Machine-learning estimates, not calculations

Q: What does ML-r2SCAN+rVV10 give for Hf5Te4(110) (I4/m) on AuI(001) (P4_2/ncm) (remark: this method failed a lab check: work of separation)?
A: The work per unit area to separate the interface into two free surfaces is 0.43 J m-2.

Q: What does ML-r2SCAN+rVV10 give for NdPdBi(100) (F-43m) on AgYTe2(100) (P-42_1m)?
A: The work per unit area to separate the interface into two free surfaces is 0.94 J m-2.

Q: What does ML-r2SCAN+rVV10 give for I4/m Ti5Se4(100) on P21/m Nb2Se3(10-1)?
A: The work per unit area to separate the interface into two free surfaces is 0.78 J m-2.

Task: estimate the ML-r2SCAN+rVV10 result for MoSi2(110) (I4/mmm) on Ni3S2(21-31) (R32).
Answer: work per unit area to separate the interface into two free surfaces 2.02 J m-2

Q: What does ML-r2SCAN+rVV10 give for ScPdSb(100) (F-43m) on NbRuSb(110) (F-43m)?
A: The work per unit area to separate the interface into two free surfaces is 2.14 J m-2.

Q: What does ML-r2SCAN+rVV10 give for the α-MoB-structured MoB(112)/V(110) interface (remark: this method has passed no lab check, and failed one on pairs that react)?
A: The reversible work per unit area to separate the interface into two free surfaces is 5.38 J m-2.

Q: What does ML-r2SCAN+rVV10 give for PdAs2(110) (Pa-3) on BaNb7O9(001) (P4/mmm)?
A: The work per unit area to separate the interface into two free surfaces is 0.92 J m-2.

Task: estimate the ML-r2SCAN+rVV10 result for Nb(111) (Im-3m) on ScGe2(021) (Cmcm).
Answer: work per unit area to separate the interface into two free surfaces 3.78 J m-2